Q: What does ML-r2SCAN+rVV10 give for Ag2HgGeTe3S (Cm, No. 8) (300 K)?
A: The frequency below which heat is carried (90%) is 87 cm-1.

Q: What does ML-r2SCAN meta-GGA give for TbSmCu3Bi2Sb2O14 (R-3c, No. 167) (300 K)?
A: The frequency below which heat is carried (90%) is 221 cm-1.

Q: What does ML-r2SCAN meta-GGA give for MgMnCr4Te6Se2 (F-43m) (at 300 K)?
A: The frequency below which heat is carried (90%) is 73.3 cm-1.

Q: What does ML-r2SCAN meta-GGA give for KGaP4O12 (C2/m) (at 300 K)?
A: The frequency below which heat is carried (90%) is 440 cm-1.

Task: estimate the ML-r2SCAN meta-GGA result for Ca6HoSc(LaO3)6 (R-3, No. 148) (300 K).
Answer: frequency below which heat is carried (90%) 169 cm-1

Task: estimate the ML-r2SCAN meta-GGA result for Cu2Ir2SeS3 (C2, No. 5) (300 K).
Answer: frequency below which heat is carried (90%) 74.6 cm-1

Task: estimate the ML-r2SCAN+U result for BaPdP2O7 (P21/c, No. 14) (300 K).
Answer: frequency below which heat is carried (90%) 132 cm-1

Task: estimate the ML-r2SCAN meta-GGA result for MgCaS2 (R-3m, No. 166) (300 K).
Answer: frequency below which heat is carried (90%) 233 cm-1